Machine-learning estimates for real and hypothetical materials (not first-principles results)

1. HgZnSe (Hg content 50%)/InGaP (In content 81.25%) heterojunction, (001) orientation, at the in-plane lattice constant of InP: ML-HSE06+SOC (remark: this method failed a lab check) electron barrier from the first layer into the second 0.6 eV
2. In0.6875Al0.3125As0.875Sb0.125/In0.3125Al0.25Ga0.4375As0.3125Sb0.6875 on GaSb(001): ML-HSE06+SOC (remark: this method failed a lab check) electron barrier from the first layer into the second 0.4 eV
3. AlGaAs (Al content 87.5%)/AlGaSb (Al content 68.75%) heterojunction, (110) orientation, at the in-plane lattice constant of InP: ML-HSE06+SOC (remark: this method failed a lab check) electron barrier from the first layer into the second 0.1 eV
4. Ge/Zn₀.₈₁₂₅Cd₀.₁₈₇₅S₀.₅₆₂₅Te₀.₄₃₇₅ heterojunction, (001) orientation, at the in-plane lattice constant of GaAs: ML-HSE06+SOC (remark: this method failed a lab check) electron barrier from the first layer into the second 0.2 eV
5. GeSn (Sn content 12.5%)/In₀.₁₂₅Ga₀.₈₇₅As₀.₇₅Sb₀.₂₅ heterojunction, (001) orientation, at the in-plane lattice constant of Ge: ML-HSE06+SOC (remark: this method failed a lab check) electron barrier from the first layer into the second 0.0 eV
6. InGaAs (In content 12.5%)/MgSSe (Se content 75%) heterojunction, (110) orientation, at the in-plane lattice constant of GaAs: ML-HSE06+SOC (remark: this method failed a lab check) electron barrier from the first layer into the second 0.5 eV
7. AlAs0.8125Sb0.1875/Al0.25Ga0.75As0.125Sb0.875 on InP(001): ML-HSE06+SOC (remark: this method failed a lab check) electron barrier from the first layer into the second 0.3 eV
8. In₀.₁₂₅Al₀.₂₅Ga₀.₆₂₅As/GaAs heterojunction, (110) orientation, at the in-plane lattice constant of In₀.₅₆₂₅Ga₀.₄₃₇₅P: ML-HSE06+SOC (remark: this method failed a lab check) electron barrier from the first layer into the second -0.2 eV
9. In₀.₃₁₂₅Ga₀.₆₈₇₅As₀.₇₅Sb₀.₂₅/InGaAs (In content 50%) heterojunction, (001) orientation, at the in-plane lattice constant of In₀.₂₅Al₀.₇₅As: ML-HSE06+SOC (remark: this method failed a lab check) electron barrier from the first layer into the second -0.1 eV
10. AlAs/In₀.₃₇₅Al₀.₆₂₅As₀.₆₂₅Sb₀.₃₇₅ heterojunction, (001) orientation, at the in-plane lattice constant of GaSb: ML-HSE06+SOC (remark: this method failed a lab check) electron barrier from the first layer into the second 0.2 eV
11. GaSb/InAlAs (In content 43.75%) heterojunction, (001) orientation, at the in-plane lattice constant of InP: ML-HSE06+SOC (remark: this method failed a lab check) electron barrier from the first layer into the second -0.3 eV
12. Ge/In₀.₆₈₇₅Al₀.₁₂₅Ga₀.₁₈₇₅P heterojunction, (001) orientation, at the in-plane lattice constant of GaAs: ML-HSE06+SOC (remark: this method failed a lab check) electron barrier from the first layer into the second 0.1 eV
13. CdMgTe (Cd content 37.5%)/HgCdTe (Hg content 25%) heterojunction, (001) orientation, at the in-plane lattice constant of CdSe₀.₅Te₀.₅: ML-HSE06+SOC (remark: this method failed a lab check) electron barrier from the first layer into the second -0.9 eV
14. InGaP (In content 56.25%)/In₀.₂₅Al₀.₇₅As₀.₅₆₂₅Sb₀.₄₃₇₅ heterojunction, (110) orientation, at the in-plane lattice constant of GaSb: ML-HSE06+SOC (remark: this method failed a lab check) electron barrier from the first layer into the second 0.9 eV
15. In0.125Ga0.875As0.375Sb0.625/In0.8125Ga0.1875As0.5P0.5 on In0.375Al0.625As(001): ML-HSE06+SOC (remark: this method failed a lab check) electron barrier from the first layer into the second -0.4 eV
16. InGaN (In content 6.25%)/MgZnO (Mg content 37.5%) heterojunction, (0001) orientation, at the in-plane lattice constant of GaN: ML-HSE06+SOC (remark: this method failed a lab check) electron barrier from the first layer into the second 0.3 eV
17. AlGaSb (Al content 68.75%)/CdSeTe (Te content 31.25%) heterojunction, (110) orientation, at the in-plane lattice constant of InAs: ML-HSE06+SOC (remark: this method failed a lab check) electron barrier from the first layer into the second -1.0 eV
18. HgZnS (Hg content 37.5%)/AlAsP (P content 43.75%) heterojunction, (110) orientation, at the in-plane lattice constant of Ge: ML-HSE06+SOC (remark: this method failed a lab check) electron barrier from the first layer into the second 0.8 eV
19. Hg0.625Zn0.1875Cd0.1875S0.125Se0.875/ZnTe on InAs(110): ML-HSE06+SOC (remark: this method failed a lab check) electron barrier from the first layer into the second 1.7 eV
20. InGaP (In content 25%)/InAsP (P content 56.25%) heterojunction, (001) orientation, at the in-plane lattice constant of AlAs₀.₉₃₇₅P₀.₀₆₂₅: ML-HSE06+SOC (remark: this method failed a lab check) electron barrier from the first layer into the second -0.6 eV
21. In0.625Al0.375As/In0.125Al0.875As0.125Sb0.875 on AlP0.25Sb0.75(001): ML-HSE06+SOC (remark: this method failed a lab check) electron barrier from the first layer into the second 0.7 eV
22. In0.3125Ga0.6875Sb/In0.1875Al0.8125As0.375Sb0.625 on GaSb(110): ML-HSE06+SOC (remark: this method failed a lab check) electron barrier from the first layer into the second 0.4 eV
23. MgSeTe (Te content 31.25%)/HgMgSe (Hg content 25%) heterojunction, (001) orientation, at the in-plane lattice constant of AlAs: ML-HSE06+SOC (remark: this method failed a lab check) electron barrier from the first layer into the second -0.8 eV
24. CdSeTe (Te content 62.5%)/InAlSb (In content 6.25%) heterojunction, (110) orientation, at the in-plane lattice constant of In₀.₅Al₀.₅Sb: ML-HSE06+SOC (remark: this method failed a lab check) electron barrier from the first layer into the second 0.9 eV